Calculated results with some random noise added

[approximate HSE06] β-Si3N4, nearest-neighbour pair of a single C atom replacing N and Ti substituting for Si: thermodynamic +1/0 level above the valence band = 1.36 eV
[approximate HSE06] hexagonal GaN, complex of Ca substituting for Ga and Li at a Ga site: binding energy of the complex formed via Ca_Ga(-1) + Li_Ga(-2) → Ca_Ga–Li_Ga(-3) = -1.01 eV
[approximate HSE06] 2H-AlN, complex of an extra, interstitial nitrogen atom and an extra, interstitial nitrogen atom (remark: the host may rearrange around N_i–N_i(-4); N_i–N_i(-4) may not be converged; N_i–N_i(-6) is lower with its parts further apart; the host may rearrange around N_i–N_i(-6); N_i–N_i(-6) may not be converged; at or just beyond a band edge in HSE06): transition level for -4/-6 relative to the VBM = 6.08 eV
[approximate HSE06] monoclinic ZrO2 (P21/c), Hf on the Zr site beside C in place of one O atom: transition level above valence band (+4/+3) = 3.11 eV
[approximate HSE06] monoclinic HfO2, S-on-O substitution and F on the O sublattice side by side (remark: a level of F_O–S_O may be missing): binding energy for F_O(+1) + S_O(0) → F_O–S_O(+1) = 0.06 eV
[approximate HSE06] diamond cubic Si, Pt occupying one Si site and Sn occupying one Si site on neighbouring sites: binding energy with the Fermi level at the conduction band's bottom = 0.32 eV
[approximate HSE06] 4H-SiC, Al_Si substitutional defect directly beside substitutional C on the Si site: binding energy of the pair in charge state -1 = 0.05 eV